Crystal & Space group & Functional & Remark & Result \\
\hline
a-SiO2/a-HfO2 heterostructure with a ternary oxide interlayer of 50 cation% Mg and 50 cation% P & - & ML-DFT (r2SCAN) & a learned potential made the glass; this method failed a lab check; the HfO2 is largely crystalline & threshold shift -0.319 V \\
GaCaBrO4 & Pnma & ML-HSEsol & - & static dielectric constant 9.1 \\
TiAuSr & Imm2 & ML-DFT (PBEsol) & - & phonon-limited resistivity at 300 K 85 μΩ cm \\
Co2BPSe6 & P21/m & ML-r²SCAN and r²SCAN+rVV10 & - & static dielectric constant 12.8 \\